# A fitted model's guesses for possibly hypothetical materials

a-La0.82Zr0.18O0.79N0.53 by ML-r²SCAN+rVV10 (remark: a learned potential made the glass) → formation energy per atom (E_form) -2.75 eV/atom
C3H14F2N2O13Te2U2 (P21, monoclinic) by ML-HSE06 → predicted electronic band gap 4.44 eV
Ni(001) deposited on B-terminated VB2(0001) by ML-r²SCAN+rVV10 (remark: this method failed a lab check) → W_sep 5.02 J/m2
Cs2PbThSe4 (P2/m, monoclinic) by ML-r²SCAN+rVV10 → electron effective mass m* 0.77 m₀
YScO3 (Ibca, orthorhombic), hydrogen interstitial (H_{i}) by an ML model of the study of a defect (r²SCAN, against HSE06's band edges) (remark: further charges may be stable) → mid-gap defect formation energy in the most favourable chemical-potential limit 0.85 eV
film of tetragonal MoO2(100) on δ-ZnCl2(110) by ML-r²SCAN+rVV10 with HSE06 band edges (remark: this method failed a lab check) → Ec − EF at the interface 2.84 eV
3C-SiC(110) covered by NiSi2 by ML-r²SCAN with HSE06 band edges (remark: this method failed a lab check) → Ec − EF at the interface 0.46 eV
GaAs(100) covered by Fe3Si by ML-r2SCAN → interfacial energy 2.12 J/m2
SrTl2ZnCuF9 (P-1, triclinic) by ML-r2SCAN → static dielectric constant κ 16.2
Pa-3 RuS2(100) on I-42d SiO2(001) by ML-r²SCAN+rVV10 with HSE06 band edges → valence band discontinuity ΔEv (positive if higher in the film) 2.85 eV
interface of YInO3 with AgTaO3 on a (001) SrSnO3 substrate by an ML model of a dielectric-dependent hybrid with spin–orbit coupling (remark: this method failed a lab check) → conduction band discontinuity ΔEc (positive if higher in the second layer) -1.05 eV
Pm-3m HfIr3(110) on I-42d CdSiAs2(110) by ML-r²SCAN+rVV10 with HSE06 band edges (remark: this method failed a lab check) → Ec − EF at the interface 0.73 eV
bilayer GeAs2 by ML-r²SCAN+rVV10 (remark: this method failed a lab check) → work of separation W_sep 0.319 J/m2
P42/mnm MoO2(001) on P4/mbm KAlF4(001) by ML-r²SCAN+rVV10 with HSE06 band edges (remark: this method failed a lab check) → Ec − EF at the interface 4.12 eV
Na3Li3As2 (Cmce, orthorhombic), copper atom occupying a lithium lattice site (Cu_{Li}) by ML-HSE06 (remark: further charges may be stable) → (+1/0) defect level above the top of the valence band 0.16 eV
Ca4BWCN (I4mm, tetragonal), (100) slab by ML-r2SCAN → work function 2.73 eV
Mg3Ir2Zn2 (R-3m, rhombohedral) by ML-r2SCAN → free-carrier plasma frequency 4.83 eV
CsRb2K3F6 (C2/m, monoclinic) by ML-HSE06 → predicted electronic band gap 7.72 eV
two-layer TaFeTe2 by ML-r²SCAN+rVV10 (remark: this method failed a lab check) → work of separation W_sep 0.361 J/m2
Na2W3S4 (R-3), W vacancy, in the growth that favours it most by ML-r²SCAN+rVV10 with HSE06 band edges (remark: further charges may be stable) → midgap formation energy 2.37 eV
Sc3HfC2 (P3m1, trigonal) by ML-r²SCAN, quasi-harmonic to first order → r²SCAN orientation-averaged coefficient of linear thermal expansion at room temperature 6.9 ×10⁻⁶ K⁻¹
BeIn2Se4 (I-4) by ML-r²SCAN+rVV10 → direction-averaged phonon thermal conductivity of the isotopically pure crystal at room temperature from the Boltzmann transport equation with r2SCAN 5.9 W/(m·K)
LaGe2 (I41/amd, tetragonal), (105) slab by ML-r2SCAN → r2SCAN-calculated oxygen adsorption energy ΔE_O -1.26 eV
La2Pd4Cu3 (I4/m, tetragonal), (130) slab by ML-r2SCAN → work function 3.41 eV
CrB-type NiB(111) with an orthorhombic BaZnOS(110) overlayer by ML-r²SCAN+rVV10 (remark: this method failed a lab check) → W_sep 1.72 J/m2
Ti3Rh2Pd (P4/mmm, tetragonal), (110) slab by ML-r2SCAN → work function 4.15 eV
monolayer BiOI on Ni(100) by ML-r²SCAN+rVV10 with HSE06 band edges (remark: this method failed a lab check) → Ec − EF at the interface -0.52 eV
a-Te62Sn38 by ML-r²SCAN+rVV10 (remark: a learned potential made the glass) → mass per unit volume 5.96 g/cm^3
interface of ZnSe0.25Te0.75 with In0.25Al0.75As0.75Sb0.25 on a (001) InP substrate by ML-HSE06 with spin–orbit coupling (remark: this method failed a lab check) → conduction band discontinuity ΔEc (positive if higher in the second layer) -0.13 eV
Nb3O7Al (Amm2, orthorhombic) by ML-r2SCAN → B0 214 GPa
LaHfTaO6 (P312) by ML-DD-RSH-CAM with spin-orbit coupling → predicted electronic band gap 7.36 eV
Hf3Rh on amorphous HfSiO4 by ML-r2SCAN (remark: a learned potential made the glass; this method failed a lab check) → EWF 3.91 eV